Crystal, Space group, Case, Theory, Result
cesium trivanadate, P21/m, at 300 K, ML-DFT-r2SCAN, lattice thermal conductivity without isotope scattering 1.58 W m⁻¹ K⁻¹
Li2VNbO6, R3, at 300 K, ML-DFT-r2SCAN, lattice thermal conductivity without isotope scattering 3.7 W m⁻¹ K⁻¹
Cd3TeS2, Fdd2, at 300 K, ML-r²SCAN+rVV10, lattice thermal conductivity without isotope scattering 2.69 W m⁻¹ K⁻¹
LaLiTe2, P-421m, at 300 K, ML-r²SCAN+rVV10, lattice thermal conductivity without isotope scattering 1.95 W m⁻¹ K⁻¹
Zn3(VO4)2, P21/c, temperature: 300, ML-DFT-r2SCAN, "isotopically pure average lattice thermal conductivity at 300 K (r2SCAN, BTE) 1.75 W m⁻¹ K⁻¹"
BaTeF, C2/m, -, ML-DFT-r2SCAN, "isotopically pure average lattice thermal conductivity at 300 K (r2SCAN, BTE) 1.85 W m⁻¹ K⁻¹"
Zn2InTaP4, Pmn21, at 300 K, ML-DFT-r2SCAN, lattice thermal conductivity without isotope scattering 20.3 W m⁻¹ K⁻¹
CdVO3Br, Pnma, -, ML-DFT-r2SCAN, "isotopically pure average lattice thermal conductivity at 300 K (r2SCAN, BTE) 1.48 W m⁻¹ K⁻¹"
Na2ZnCd3Ga2Te8, I-42m, -, ML-DFT-r2SCAN, "isotopically pure average lattice thermal conductivity at 300 K (r2SCAN, BTE) 1.18 W m⁻¹ K⁻¹"
La2ZnNiO6, C2/m, at 300 K, ML-r²SCAN+U, lattice thermal conductivity without isotope scattering 3.07 W m⁻¹ K⁻¹
dysprosium borate, R-3c, at 300 K, ML-DFT-r2SCAN, lattice thermal conductivity without isotope scattering 5.2 W m⁻¹ K⁻¹
Be4TeSe3, Amm2, at 300 K, ML-r²SCAN+rVV10, lattice thermal conductivity without isotope scattering 65 W m⁻¹ K⁻¹